monoclinic As2Mo2O11Se [Cc]
functional: ML-r2SCAN+rVV10
valence-band hole effective mass: 5.9 m_e

orthorhombic Au4CuO2Rb7 [Immm], carriers: holes
functional: ML-HSE06 with spin-orbit coupling where it matters, averaged at 300 K
direction-averaged hole mass from HSE06: 1.39 m_e

tetragonal Cs5Te3 [I4/m]
functional: ML-r2SCAN, averaged at 300 K, over all directions
mean hole effective mass mh*: 4.1 m_e

tetragonal As6Re3Si [I4/mmm]
functional: ML-r2SCAN+rVV10
valence-band hole effective mass: 0.78 m_e

trigonal P2S5 (phosphorus(V) sulfide) [P31m]
functional: ML-r2SCAN+rVV10
valence-band hole effective mass: 2.19 m_e

monoclinic BiSe4Tl2Y [P2/m]
functional: ML-r2SCAN+rVV10
valence-band hole effective mass: 0.302 m_e

orthorhombic AlAsCd2S2 [Imm2]
functional: ML-r2SCAN+rVV10
valence-band hole effective mass: 0.59 m_e

Ba3LaRu2O9 [P63/mmc]
functional: ML-r2SCAN meta-GGA
valence-band hole effective mass: 7.5 m_e